La₄RhTe₂O (space group P2/m) | ML-r2SCAN+rVV10 | speed of sound (longitudinal) 3.89 km s⁻¹